Estimates, from a fitted model

Each compound, then its ML-estimated volume per atom [Å³]
K2Nb6Ni2Sb2O21, 13.8
AgW6Se8, 21
PMgO3F, 11.5
RbLi2BiF6 (space group Fm-3m, cubic), 13.7
RbSb0.98As0.02F4, 18.4
CdPt, 16.6
ReHC4S4, 19.2
TlSe3Bi, 28